Learned estimates of DFT results for known or invented materials (not calculations).

ML-DFT (r2SCAN) run on Zr18Ba8N27 (space group P-3m1, No. 164) finished: shear modulus = 98 GPa
ML-r²SCAN+rVV10 run on R-3c PrAlO3(10-14) on I4/mmm ZrH2(112), fit 4 (remark: this method failed a lab check) finished: ideal work of separation (W_sep) = 1.84 J m⁻²
ML-r²SCAN+rVV10 run on Rb2S (space group Fm-3m, No. 225), (1 1 1) surface finished: ionization potential = 3.02 eV
ML-hybrid DFT (HSE06) run on InCdSbTe (space group P-1, No. 2) (remark: without LO-TO splitting) finished: maximum zone-center phonon frequency (no LO-TO splitting) = 184 cm^-1